# ML estimates for known or invented materials

Y3In2Al [P4/mmm] by ML-r2SCAN → −ε_1/ε_2 at 633 nm 0.12
V6PBi2 [P-62m] by ML-r2SCAN → −ε_1/ε_2 at 633 nm 0.00
Ba2Cu2Ag3Au14 [Cmmm] by ML-r2SCAN → −ε_1/ε_2 at 633 nm 0.74
Sr2LiIn [P4/mmm] by ML-r2SCAN → −ε_1/ε_2 at 633 nm 0.63
Sr2Pd2Se [R-3m] by ML-r²SCAN+rVV10 → −ε_1/ε_2 at 633 nm 0.00
Y6Mg3GaSn4Au2 [Pmc21] by ML-r2SCAN → −ε_1/ε_2 at 633 nm 0.00
Zr4URuC2N5 [Pm] by ML-r2SCAN → −ε_1/ε_2 at 633 nm 0.03
La5ScS6 [C2/m] by ML-r2SCAN → −ε_1/ε_2 at 633 nm 1.26
Y2Pt4GeB3 [P-4m2] by ML-r2SCAN → −ε_1/ε_2 at 633 nm 0.25
Ca2HfCu4Ga3 [P-4m2] by ML-r2SCAN → −ε_1/ε_2 at 633 nm 0.49
CaAl12Zn3Si10 [Imma] by ML-r2SCAN → −ε_1/ε_2 at 633 nm 0.04
HfIr3Sc2 [P4mm] by ML-r2SCAN → −ε_1/ε_2 at 633 nm 0.20
TbZr2Pt3 [P4/mmm] by ML-r2SCAN → −ε_1/ε_2 at 633 nm 0.62
SrHo4Mg2Ti2Co2 [I4/mmm] by ML-r2SCAN → −ε_1/ε_2 at 633 nm 0.14
BaIrPd2Ga4 [R-3m] by ML-r2SCAN → −ε_1/ε_2 at 633 nm 0.23
Sc2MgMn6 [P4/mmm] by ML-r2SCAN → −ε_1/ε_2 at 633 nm 0.16